Estimates, from a fitted model

For each compound: ML-estimated ionization energy [eV]; ML-estimated band gap [eV]; ML-estimated Debye temperature [K]; ML-estimated bulk modulus [GPa]; ML-estimated volume per atom [Å³]
Al2.1Ga1.9Bi2O9: 6.20 3.00 430 114 12.22
Na2Gd2PdBr2Cl8: 7.04 2.53 172 22.1 26.6
AlAs0.9P0.1: 5.97 2.15 400 76 22.4
CsIF2: 6.64 3.14 137 15.2 26.2
Br3CCl2H5Sn: 6.91 3.54 145 9.2 20.3
Na2LiSb: 3.30 1.28 282 24.2 24.9
GaS0.99O0.01: 6.42 2.57 246 31.4 21.5
SnH5As2CBr3: 6.05 2.34 150 11.1 19.74
SnIn3H6CN: 5.22 1.70 232 25.4 14.88
OH6NSnCl3: 6.81 3.80 221 15.3 14.32
BrF (bromine monofluoride): 8.08 2.71 144 9.6 21.9
AlCa3HO4: 5.32 5.88 593 99 12.38
GaCo0.03P0.97: 5.80 2.14 434 86 20.2
ZrSe1.44S0.56: 6.35 1.24 230 36.7 24.4
GeAs2H16C6Br2: 6.72 4.09 204 9.1 12.31
NaCuC3H12N7O3: 6.56 3.42 346 18.7 9.32